# Surrogate-model predictions for known or invented materials (not simulated directly)

Q: What does ML-r2SCAN, quasi-harmonic to first order give for Fr2TaOCl5 (space group I4mm)?
A: The direction-averaged linear expansion coefficient αL(300 K) computed with the r2SCAN functional is 30 ×10⁻⁶ K⁻¹.

Task: estimate the ML-r2SCAN, quasi-harmonic to first order result for Sc4MgIr3 (space group R-3m).
Answer: direction-averaged linear expansion coefficient αL(300 K) computed with the r2SCAN functional 9 ×10⁻⁶ K⁻¹

Q: What does ML-r2SCAN, quasi-harmonic to first order give for YMg6Ni6 (space group Cmmm)?
A: The direction-averaged linear expansion coefficient αL(300 K) computed with the r2SCAN functional is 14 ×10⁻⁶ K⁻¹.

Q: What does ML-r2SCAN, quasi-harmonic to first order give for LaP3Se4 (space group No. 115)?
A: The direction-averaged linear expansion coefficient αL(300 K) computed with the r2SCAN functional is 14 ×10⁻⁶ K⁻¹.

Q: What does ML-r2SCAN+rVV10, quasi-harmonic to first order give for NaSe3 (space group No. 164)?
A: The direction-averaged linear expansion coefficient αL(300 K) computed with the r2SCAN functional is 29 ×10⁻⁶ K⁻¹.

Task: estimate the ML-DFT (r2SCAN) result for MgCr5S8 (space group No. 119).
Answer: orientation-averaged linear expansion coefficient α(300 K) 8 ×10⁻⁶ K⁻¹

Q: What does ML-DFT (r2SCAN) give for Mg16Nb7VN24 (space group C2/c)?
A: The orientation-averaged linear expansion coefficient α(300 K) is 9 ×10⁻⁶ K⁻¹.

Q: What does ML-r2SCAN, quasi-harmonic to first order give for Li2CuGe (space group No. 216)?
A: The direction-averaged linear expansion coefficient αL(300 K) computed with the r2SCAN functional is 24 ×10⁻⁶ K⁻¹.

Q: What does ML-r2SCAN, quasi-harmonic to first order give for PbFe3O4 (space group No. 190)?
A: The direction-averaged linear expansion coefficient αL(300 K) computed with the r2SCAN functional is 8 ×10⁻⁶ K⁻¹.

Q: What does ML-r2SCAN, quasi-harmonic to first order give for Pb3SnO8 (space group No. 154)?
A: The direction-averaged linear expansion coefficient αL(300 K) computed with the r2SCAN functional is 9 ×10⁻⁶ K⁻¹.

Task: estimate the ML-r2SCAN, quasi-harmonic to first order result for ErBe19Si4C9 (space group No. 186).
Answer: direction-averaged linear expansion coefficient αL(300 K) computed with the r2SCAN functional 8 ×10⁻⁶ K⁻¹

Task: estimate the ML-DFT (r2SCAN) result for Fe3N (space group P6322).
Answer: orientation-averaged linear expansion coefficient α(300 K) 11 ×10⁻⁶ K⁻¹

Q: What does ML-r2SCAN, quasi-harmonic to first order give for Sr2TiO4 (space group No. 139)?
A: The direction-averaged linear expansion coefficient αL(300 K) computed with the r2SCAN functional is 11 ×10⁻⁶ K⁻¹.

Task: estimate the ML-DFT (r2SCAN) result for Nb3S4 (space group No. 176).
Answer: orientation-averaged linear expansion coefficient α(300 K) 8 ×10⁻⁶ K⁻¹

Q: What does ML-r2SCAN, quasi-harmonic to first order give for La2Ga2Sn3 (space group No. 139)?
A: The direction-averaged linear expansion coefficient αL(300 K) computed with the r2SCAN functional is 17 ×10⁻⁶ K⁻¹.

Q: What does ML-r2SCAN, quasi-harmonic to first order give for Ti2Si2S7 (space group No. 12)?
A: The direction-averaged linear expansion coefficient αL(300 K) computed with the r2SCAN functional is 11 ×10⁻⁶ K⁻¹.

Q: What does ML-r2SCAN, quasi-harmonic to first order give for Na3OI (space group Pm-3m)?
A: The direction-averaged linear expansion coefficient αL(300 K) computed with the r2SCAN functional is 29 ×10⁻⁶ K⁻¹.

Task: estimate the ML-DFT (r2SCAN) result for Au3Al (space group No. 225).
Answer: orientation-averaged linear expansion coefficient α(300 K) 21 ×10⁻⁶ K⁻¹

Task: estimate the ML-DFT (r2SCAN) result for Sc2WTe5 (space group No. 2).
Answer: orientation-averaged linear expansion coefficient α(300 K) 14 ×10⁻⁶ K⁻¹

Q: What does ML-r2SCAN, quasi-harmonic to first order give for N4Ni3PtSi16 (space group No. 147)?
A: The direction-averaged linear expansion coefficient αL(300 K) computed with the r2SCAN functional is 6 ×10⁻⁶ K⁻¹.

Task: estimate the ML-r2SCAN, quasi-harmonic to first order result for Ca2Pt4Ga3Bi (space group Cmmm).
Answer: direction-averaged linear expansion coefficient αL(300 K) computed with the r2SCAN functional 13 ×10⁻⁶ K⁻¹

Task: estimate the ML-DFT (r2SCAN) result for YTa7Mn7SiSb8 (space group No. 4).
Answer: orientation-averaged linear expansion coefficient α(300 K) 9 ×10⁻⁶ K⁻¹

Q: What does ML-DFT (r2SCAN) give for Ba2Ag3Au2F3 (space group No. 107)?
A: The orientation-averaged linear expansion coefficient α(300 K) is 21 ×10⁻⁶ K⁻¹.

Q: What does ML-r2SCAN, quasi-harmonic to first order give for Pt2Sc2O7 (space group Fd-3m)?
A: The direction-averaged linear expansion coefficient αL(300 K) computed with the r2SCAN functional is 7 ×10⁻⁶ K⁻¹.